Formula	Symmetry	Case	Theory	Remark	Transition level above valence band (+1/0) [eV]
K2AuP	Cmcm, no. 63	Mn substitutional on Au (Mn_Au)	ML-r²SCAN+rVV10 with HSE06 band edges	further charges may be stable	0.8
BaHoAgTe3	Cmcm, no. 63	Te antisite on the Ag site (Te_Ag)	ML-DD-RSH-CAM	further charges may be stable; 4f levels left out	0.8
MgCd3SiSeO4	P-1, no. 2	Cd interstitial (Cd_i)	ML-HSE06	further charges may be stable	1.1
MoFe2P12	Pbcn, no. 60	Ge substitutional on P (Ge_P)	ML-HSE06	further charges may be stable	0.1
LiBeP	P4/nmm, no. 129	Pd substitutional on Li (Pd_Li)	ML-HSE06	further charges may be stable	0.4
MgGa2O4	Imma	Zn on Mg's site	ML-HSE06	further charges may be stable	0.9
Cs2SnTe3	C2/m, no. 12	Ba substitutional on Cs (Ba_Cs)	ML-HSE06	further charges may be stable	1.4
Ca2ZrS4	Pbam, no. 55	missing S atom (V_S)	ML-r²SCAN with HSE06 band edges	further charges may be stable	2.2
RaZnO2	R-3m, no. 166	C substitutional on O (C_O)	ML-HSE06	further charges may be stable	2.1
Mg3BN3	P4/mmm, no. 123	O substitutional on N (O_N)	ML-HSE06	further charges may be stable	1.2
Cu2HgGeSeS3	Cm	Tm on Hg's site	ML-HSE06	further charges may be stable; 4f levels left out	0.9
LaTa3O9	C2/m, no. 12	Eu substitutional on La (Eu_La)	ML-HSE06	further charges may be stable	0.4